Na2GaAcF8 (Pmmm); ML-r2SCAN; E_form -3.50 eV per atom
Fr2HBr (R-3m); ML-r²SCAN+rVV10; shear modulus 5.8 GPa
rhombohedral Ba9ZnP3Pd7RhAu3 (No. 160); ML-r2SCAN; ωp 1.96 eV
CuPd(110)/LiCl(001); ML-r²SCAN+rVV10 with HSE06 band edges; Schottky barrier to the conduction band 4.14 eV
trigonal AuCu5CsP2 (No. 156); ML-r2SCAN; E_form -0.18 eV per atom
amorphous SiO2–Y2O3 (83.7 mol% SiO2, 16.3 mol% Y2O3); ML-r2SCAN (remark: a learned potential made the glass); predicted bandgap with tail states 4.74 eV
monoclinic La2ONCl (No. 12); ML-r2SCAN; hole effective mass 4.1 mₑ
Ag6AuIn (Pmm2), (010) surface; ML-r²SCAN+rVV10; work function φ 4.42 eV
monoclinic InCu4Sc (No. 12); ML-r2SCAN; shear modulus 44.9 GPa
monoclinic BiSrNaSe3 (No. 11); ML-HSE06; predicted Eg 2.12 eV
As2Se3(010) grown on hexagonal CdSe(11-20); ML-r²SCAN+rVV10 with HSE06 band edges; VBM of the film relative to the substrate 0.21 eV
orthorhombic RbNa3P2O7 (No. 20), (010) slab, from the bulk band edges; ML-r2SCAN; VBM depth below vacuum 5.14 eV
amorphous Si0.55Al0.45O1.14N0.42; ML-r2SCAN (remark: a learned potential made the glass); formation energy per atom (ΔEf) -2.42 eV per atom
Tl4Cu6O5 (P31c); ML-r²SCAN+U and HSE06; high-frequency dielectric constant 6.06
Tl4PdBr6 (P4/mnc); ML-HSE06, on the structure from r²SCAN+rVV10; ε∞ (HSE06) 5.14
Y12Cu5Sn (P21/m), (11-2) surface; ML-RPBE; work function φ 3.27 eV
trigonal Pd3Tl6GdSBr13 (No. 164); ML-r²SCAN+rVV10 (remark: without LO-TO splitting); ω_max(Γ) 295 cm^-1
triclinic K4B9S9 (No. 2); ML-r2SCAN; K0 15.0 GPa
Ta(100)/In2Ge2O7(010) interface; ML-r²SCAN+rVV10 (remark: this method failed a lab check); work of separation per unit area 3.28 J/m^2
monoclinic PtLu2Ge (No. 11); ML-r2SCAN; E_form -1.17 eV per atom
I-4 Hg2GeSe4(001) on Fd-3m Si(100), fit 3; ML-r²SCAN+rVV10 with HSE06 band edges; VBM of the film relative to the substrate -0.43 eV
orthorhombic TlKO (No. 59); ML-r²SCAN+rVV10; electron effective mass m* 0.43 mₑ
triclinic Sr8Mn4CrB7Pt4 (No. 1); ML-r2SCAN; predicted Eg 0.00 eV
amorphous Co29N34H37 (at.%, ρ = 1.903 g/cm³); ML-r2SCAN (remark: a learned potential made the glass); static relative permittivity 10.3
P4/mbm Hf3Si2(110) on Cmc21 MoP2(010); ML-r²SCAN+rVV10 (remark: this method failed a lab check); work of separation per unit area 3.57 J/m^2
tetragonal Sn2Pt2Y (No. 129); ML-r2SCAN; E_form -0.84 eV per atom
Ba(OH)2·3H2O (Pnma); ML-r²SCANh; high-frequency dielectric constant 2.45
amorphous Lu0.6Al0.4O1.5/monolayer WS2 stack; ML-r²SCAN with hybrid band edges (remark: a learned potential made the glass; this method failed a lab check); conduction-band offset ΔEc (insulator relative to the semiconductor) 2.64 eV
Ba2Hf3O8 (C2/m), (110) surface, from the bulk band edges; ML-HSE06; VBM depth below vacuum 6.09 eV
Sn (I41/amd), dilute Al solute; ML-r2SCAN; solution energy E_sol (elemental solute reference) 0.38 eV
cubic CuPtTaSi (No. 216); ML-r2SCAN; predicted Eg 0.00 eV
trigonal NbTaZnBa3O9 (No. 156); ML-HSE06; predicted Eg 4.64 eV